Estimates from a network trained on simulations (not simulated directly).

When the (11-20) surface of HfTaCN (P-3m1) is calculated with ML-r2SCAN meta-GGA, the workfunction is 3.68 eV.